Na4Y3BiS8 (space group R-3m) / ML-r2SCAN / formation energy -1.84 eV per atom
TmNi10Si2 (103) surface (space group P4/nmm) / ML-r2SCAN / work function 4.38 eV
K2ZnPo2 (space group Ibam) / ML-r2SCAN+rVV10 / electron effective mass 0.202 electron masses
GaOBr (gallium oxybromide) (space group Pca21) / ML-r2SCAN / electron effective mass 0.36 electron masses
LaYAs (space group P-1) / ML-r2SCAN+rVV10 / formation energy -1.15 eV per atom
ordered K0.5Na0.5GaTe2 (space group C2/c) / ML-HSE06 / estimated band gap 1.88 eV
BaHfN2 (11-20) surface (space group R3m), from the bulk band edges / ML-r2SCAN / ionization energy 2.39 eV
CaAl2S4 (calcium thioaluminate) (space group Cccm), point defect V(Ca)^0, under calcium-rich conditions / ML-r2SCAN / formation energy 7.92 eV
Bi2Te3 monolayer on a Mo(110) electrode / ML-r2SCAN+rVV10 / unrelaxed work of separation 3.06 J/m²
TiPd7 (space group I4/mmm) / ML-r2SCAN / bulk modulus 188 GPa
CoGe2(201) [Cmce] on top of Ge2As2Te5(0001) [P-3m1] / ML-r2SCAN+rVV10 with HSE06 band edges (remark: this method failed a lab check) / electron barrier 0.14 eV
SnSi2O5 (space group C2) / ML-r2SCAN+rVV10 / estimated band gap 3.27 eV
Tl3AsS2 (space group Pmma), (100) surface / ML-r2SCAN / ionization energy 4.41 eV
Rb2LiIrCl6 (space group P-3m1), (0001) surface / ML-r2SCAN+rVV10 / surface energy 0.19 J/m²
AlNbN2 (102) surface (space group Pnma) / ML-r2SCAN / surface energy 1.85 J/m²
Rb3ZnBr5 (space group Pnma) / ML-r2SCAN+rVV10 / electron effective mass 0.40 electron masses
Zr4SiC2 (space group Cmcm) / ML-r2SCAN / phonon-limited resistivity at 300 K 42.8 μΩ cm
Pd (space group Fm-3m), dilute Ag solute / ML-r2SCAN / heat of solution from its element -0.01 eV
MnTeO3 (manganese tellurite) (space group R-3) / ML-r2SCAN+U / electron effective mass 1.51 electron masses
La2CeTi2Pd2O11 (space group I41/a) / ML-r2SCAN / shear modulus 65 GPa
amorphous PSiON (19.6 at.% P, 13.6 at.% Si, 48.1 at.% O and 18.7 at.% N) / ML-r2SCAN+rVV10 (remark: a learned potential made the glass) / density 2.61 g/cm³
Sr3Ge10 (11-23) surface (space group R-3m) / ML-r2SCAN+rVV10 / work function 3.76 eV
Sr2LaNbO6 (space group C2/m) / ML-r2SCAN / static dielectric constant 37.4
phosphorene monolayer on a NbC(100) electrode / ML-r2SCAN+rVV10 with HSE06 band edges (remark: this method failed a lab check) / electron barrier 0.17 eV